Machine-learning estimates, not calculations

| Compound | Symmetry | Case | Theory | Remark | Result |
|---|---|---|---|---|---|
| monoclinic HfO2 | - | Fe_i defect and Ta on the Hf sublattice on neighbouring sites | ML-predicted HSE06 | shallow levels aren't counted | ε(-2/-3) referenced to the valence band edge 5.68 eV |
| α-quartz SiO2 | - | S replacing an O atom paired with Se on the O site | ML-HSE06 | shallow levels aren't counted | transition level above valence band (+2/+1) 1.58 eV |
| α-Al2O3 | R-3c | C on Al's site next to P on Al's site | ML-estimated HSE06 | shallow levels aren't counted | energy of the +3/+1 transition above the valence band top 3.77 eV |